Estimates for ideal, clean interfaces

Q: What does estimated r2SCAN+rVV10 give for the TaN (10$\bar{1}$0) [P$\bar{6}$m2]/LiPd (0001) interface?
A: The work of interfacial separation is 2.7 J m⁻².

Q: What does estimated r2SCAN+rVV10 give for the Zr$_2$Si (001)/Ti$_9$Se$_2$ (010) interface?
A: The work of interfacial separation is 3.1 J m⁻².

Q: What does estimated r2SCAN+rVV10 give for the cubic TaN (100)/TiRu (110) interface?
A: The work of interfacial separation is 3.5 J m⁻².

Task: estimate the estimated r2SCAN+rVV10 result for the Fe$_3$O$_4$ (100)/PtCoO$_2$ (0001) interface.
Answer: work of interfacial separation 3.3 J m⁻²

Task: estimate the estimated r2SCAN+rVV10 result for Pmc21 ScAlN2(100) [wurtzite (11-20)] on Pnma GeSe(100).
Answer: work of interfacial separation 1.3 J m⁻²

Task: estimate the estimated r2SCAN+rVV10 result for the TbZn (100)/Ni$_2$B (110) interface.
Answer: work of interfacial separation 4.1 J m⁻²

Q: What does estimated r2SCAN+rVV10 give for the Ti$_8$C$_5$ (01$\bar{1}$2)/CaTe (100) interface (remark: this method failed a lab check: work of separation)?
A: The work of interfacial separation is 1 J m⁻².

Task: estimate the estimated r2SCAN+rVV10 result for Fm-3m Ag(100) on Fm-3m MnO(100) (remark: this method failed a lab check: work of separation).
Answer: work of interfacial separation 1.1 J m⁻²

Task: estimate the estimated r2SCAN+rVV10 result for the CuInSe$_2$ (103)/LiNbO$_2$ (0001) interface.
Answer: work of interfacial separation 0.9 J m⁻²

Q: What does estimated r2SCAN+rVV10 give for the WB$_2$ (0001)/CaNb$_2$O$_6$ (010) interface (remark: this method failed a lab check: work of separation)?
A: The work of interfacial separation is 2.1 J m⁻².

Q: What does estimated r2SCAN+rVV10 give for the CuAlTe$_2$ (001)/TmOI (001) interface?
A: The work of interfacial separation is 0.1 J m⁻².

Q: What does estimated r2SCAN+rVV10 give for the LaSeF (0001)/CuCrO$_2$ (1$\bar{1}$02) interface?
A: The work of interfacial separation is 0.9 J m⁻².

Task: estimate the estimated r2SCAN+rVV10 result for the Nb$_3$Au (110)/c-BN (110) interface (remark: this method failed a lab check: work of separation).
Answer: work of interfacial separation 3.3 J m⁻²

Task: estimate the estimated r2SCAN+rVV10 result for the Pd$_2$B (101)/MgGeP$_2$ (100) interface (remark: this method failed a lab check: work of separation).
Answer: work of interfacial separation 2 J m⁻²

Task: estimate the estimated r2SCAN+rVV10 result for Ga(010) on Ti-ended Ti2GaC(0001) (211 MAX structure) (remark: this method has passed no lab check, and failed one on pairs that react).
Answer: work of separation (WoS) 3.8 J m⁻²

Q: What does estimated r2SCAN+rVV10 give for Fd-3m YPt2(100) on Pm-3m RbGeI3(100) (remark: this method failed a lab check: work of separation)?
A: The work of interfacial separation is 1.7 J m⁻².